These calculated values have been blurred a little, so none is exact

| formula | symmetry | case | method | remark | result |
|---|---|---|---|---|---|
| zinc-blende Si<sub>0.5</sub>Ge<sub>0.5</sub> | No. 216 | P incorporated on the Ge sublattice adjacent to H at an interstitial site, chemically ordered alloy | approximate HSE06 | - | binding energy of the complex (positive means attraction) for neutral pair from neutral constituents 1.5 eV |
| ZnO (zinc oxide) | - | Ag incorporated on the Zn sublattice adjacent to Si incorporated on the Zn sublattice | approximate HSE06 | - | binding energy of the complex (positive means attraction) for neutral pair from neutral constituents 2.39 eV |
| monoclinic HfO<sub>2</sub> | - | Si incorporated on the Hf sublattice adjacent to Y incorporated on the Hf sublattice | approximate HSE06 | the host may rearrange around Si_Hf–Y_Hf(+1) | binding energy of the complex (positive means attraction) for Si<sub>Hf</sub> (q = +1) + Y<sub>Hf</sub> (q = 0) -> (Si<sub>Hf</sub>–Y<sub>Hf</sub>) (q = +1) 0.94 eV |
| β-Si<sub>3</sub>N<sub>4</sub> | - | Al incorporated on the Si sublattice adjacent to C incorporated on the N sublattice | approximate HSE06 | - | binding energy of the complex (positive means attraction) for neutral pair from neutral constituents 0.89 eV |
| sapphire (Al<sub>2</sub>O<sub>3</sub>) | - | vacancy on the Al sublattice adjacent to a vacancy on the O sublattice | approximate HSE06 | - | (-/0) acceptor level above the valence band 1.4 eV |
| MgO (magnesium oxide) | - | Al incorporated on the Mg sublattice adjacent to Sc incorporated on the Mg sublattice | approximate HSE06 | - | binding energy of the complex (positive means attraction) for Al<sub>Mg</sub> (q = +1) + Sc<sub>Mg</sub> (q = 0) -> (Al<sub>Mg</sub>–Sc<sub>Mg</sub>) (q = +1) 0.07 eV |
| zinc-blende AlAs | F-43m | vacancy of Al next to a vacancy of As | approximate HSE06 | - | (0/+) donor level above the valence band 0.46 eV |
| GaN (gallium nitride) | - | C incorporated on the Ga sublattice adjacent to Mn incorporated on the Ga sublattice | approximate HSE06 | - | (2+/3+) triple donor level above the valence band 0.75 eV |
| alpha-CaF<sub>2</sub> | - | Y incorporated on the Ca sublattice adjacent to H at an interstitial site | approximate HSE06 | the host may rearrange around Y_Ca–H_i(-1); the host may rearrange around Y_Ca–H_i(-2) | (2-/-) double acceptor level above the valence band 9.29 eV |
| 2H-WSe<sub>2</sub> | - | N incorporated on the Se sublattice adjacent to Re incorporated on the W sublattice | approximate HSE06 | at or just beyond a band edge in HSE06 | (-/0) acceptor level above the valence band 1.35 eV |
| CdTe (cadmium telluride) | - | diffusion of interstitial Cr, q = +1, unpaired electrons: 5 | approximate HSE06 | The lowest form's or the saddle's largest moves, in the smaller cell and then in HSE06, add up to over 0.8 Å, so HSE06's value is less sure | energy barrier for three-dimensional migration 0.27 eV |
| orthorhombic Si<sub>2</sub>N<sub>2</sub>O | - | diffusion of interstitial B, q = -1 | approximate HSE06 | - | migration energy in the (0 0 1) plane 3.4 eV |